Surrogate-model predictions (not first-principles results)

amorphous Al35P26Zn27Fe12 oxide by ML-DFT (r2SCAN) (remark: a learned potential made the glass) → low-frequency dielectric constant 8
TiPbO4 (Cmmm, #65), V_O[0] defect, O-rich by ML-DFT (r2SCAN) → ΔEf 1.9 eV
BaCd2PoSbPt2 (Pmmm, #47) by ML-DFT (r2SCAN) → bulk elastic modulus 69 GPa
La2Mn12P7 (P-6, #174) by ML-DFT (r2SCAN) → heat of formation -0.7 eV per atom
Y2ScHfP4 (P2/m) by ML-DFT (r2SCAN) → heat of formation -1.7 eV per atom
V3Ge2O8 (P21/c, #14) by ML-DFT (r2SCAN) → bulk elastic modulus 142 GPa
ZrAs2Pb4O13 (10-12) (P3m1, #156) by ML-DFT (r2SCAN) → IP 6.1 eV
ordered BeSn0.5Ge0.5P2 (I-4, #82), temperature: 300 by ML-DFT (r2SCAN) → isotopically pure average lattice thermal conductivity at 300 K (r2SCAN, BTE) 46 W/m·K
amorphous Bi63Mo25Ti12 oxide by ML-r²SCAN+rVV10 (remark: a learned potential made the glass) → formation energy per atom -1.9 eV per atom
monolayer Bi2Te3 on Co(10-10) by ML-r²SCAN+rVV10 with HSE06 band edges (remark: this method failed a lab check) → electron barrier height -0.7 eV
GdThSb2 (R-3m), (10-14) surface by ML-r²SCAN+rVV10 → surface energy γ 0.8 J/m2
Cu16SbP15N32 (I-4), (100) surface by ML-DFT (r2SCAN) → IP 4.9 eV
Zr(0001)–GeSe monolayer interface by ML-r²SCAN+rVV10 with HSE06 band edges (remark: this method failed a lab check) → electron barrier height 1.1 eV
Ge3Sb4IO12 (010) (Pbcn, #60) by ML-r²SCAN+rVV10 → IP 5.7 eV
film of hexagonal YSi2(10-10) on KCl(100) by ML-r²SCAN+rVV10 with HSE06 band edges (remark: this method failed a lab check) → electron barrier height 3.0 eV
BiAlSe3 (P21/m, #11) by ML-hybrid DFT (HSE06) → electronic dielectric constant 7.8
BL SnCr2Se4 by ML-r²SCAN+rVV10 (remark: this method failed a lab check) → work of separation 0.39 J/m2
Cs12Sn3As2Se15 (R-3m, #166) by ML-hybrid DFT (HSE06) → predicted bandgap 2.5 eV
CuPd(110)/B2O3(01−11) (trigonal boria structure) interface by ML-r²SCAN+rVV10 with HSE06 band edges → electron barrier height 3.5 eV
CaZn4O5 (Cmc21, #36) by ML-DFT (r2SCAN) → static relative permittivity 9
Fm-3m Pt(111) on P63/mmc MoSe2(0001), fit 2 by ML-r²SCAN+rVV10 (remark: this method failed a lab check) → work of separation 1.1 J/m2
Si35Ba3.9O35.4N25.7 glass by ML-r²SCAN with HSE06's shift (remark: a learned potential made the glass; this method failed a lab check) → predicted Tauc bandgap Eg 5.1 eV
ZnGa2TeS3 (P1, #1) by ML-hybrid DFT (HSE06) → predicted bandgap 2.8 eV
MgO(100) on a CoAsS(100) substrate, fit 2 by ML-r²SCAN+rVV10 with HSE06 band edges → hole barrier from MgO into CoAsS -0.6 eV